Values estimated by a neural network for real and hypothetical materials.

| Formula | Symmetry | Case | Method | Median group velocity of heat-carrying phonons [km/s] |
|---|---|---|---|---|
| Cl2 O1 Sr2 | #72 | at 300 K | ML-r²SCAN+rVV10 | 2.1 |